Estimates, from a fitted model

# ML-estimated phonon thermal conductivity [W/(m K)]
RbGaTe2 | 0.9
LaYSe3 | 1.7
Ag3SnSb7 | 0.78
Sc0.49Sb1.51O3 | 2.0
TeBi2Ru | 1.4
Eu0.96Fe3.98Mn0.02Sb11.94 | 1.7
Pr0.0091Ce0.9009Fe4Bi11.97 | 0.9
Ta0.7776Nb0.0324CoSb | 2.9